ML-r2SCAN with HSE06 band edges gives GdB6 on 6H-SiC(0001) (remark: this method failed a lab check; 4f levels left out) a barrier height Φ_Bn of 0.29 eV.

ML-r2SCAN with HSE06 band edges predicts that ScNiGa2 on AlN(000-1) (remark: this method failed a lab check) has a barrier height Φ_Bn of 2.01 eV.